Task: estimate the ML-DFT (r2SCAN) result for Zr10Sc8Pa2ZnN21 (Pbcm).
Answer: predicted E_gap 0.00 eV

Task: estimate the ML-DFT (r2SCAN) result for the neutral S vacancy (V_S) in Ca4ScAl2InS10 (Cmcm) (under sulfur-rich conditions).
Answer: E_form 2.68 eV

Task: estimate the ML-DFT (r2SCAN) result for RaSr2MgSi2S8 (P-3m1).
Answer: effective mass of electrons 0.55 m_0

Task: estimate the ML-r2SCAN+rVV10 result for the α-MoB-structured WB(112)/Li(110) interface (remark: this method failed a lab check).
Answer: work of separation (WoS) 2.40 J/m²

Q: What does ML-r2SCAN with hybrid band edges give for amorphous P0.7Al0.3O2.2 on GaAs (remark: a learned potential made the glass; this method failed a lab check)?
A: The electron injection barrier is 4.05 eV.

Q: What does ML-DFT (r2SCAN) give for a dilute Ge solute in In (I4/mmm)?
A: The dissolution energy from the elemental solute is 0.75 eV.

Q: What does ML-r2SCAN+rVV10 give for the monolayer InSe/ZrSiS interface?
A: The rigid work of separation is 0.30 J/m².

Q: What does ML-RPBE give for a (110)-oriented Tm6Mn10Cr4O35 surface (Cmc21)?
A: The DFT-RPBE CO adsorption energy is -0.65 eV.